ML estimates for real and hypothetical materials (not simulated directly).

At the ML-r2SCAN+rVV10 level, Cl3 In2 O1 [C2/m] shows a mean electron mass of 0.8 electron masses.
At the ML-r²SCAN level, MgZn4InAlO8 [Pm] shows a mean electron mass of 0.3 electron masses.
According to ML-r2SCAN+rVV10, C22H32S4 [P-1] has a mean electron mass of 4 electron masses.
According to ML-r2SCAN+rVV10, Cl2 Cs1 O6 S2 [P-1] has a mean electron mass of 17 electron masses.
According to ML-r2SCAN+rVV10, Ce1 Li3 Sb2 [P-3m1] has a mean electron mass of 0.5 electron masses.
At the ML-r2SCAN+U level, As1 Cr1 O6 Ti1 V1 [R-3] shows a mean electron mass of 3 electron masses.
According to ML-r²SCAN, Au3 Bi4 Lu3 [I-43d] has a mean electron mass of 0.21 electron masses.
According to ML-r²SCAN, barium selenate (BaSeO4) [I41/a] has a mean electron mass of 0.6 electron masses.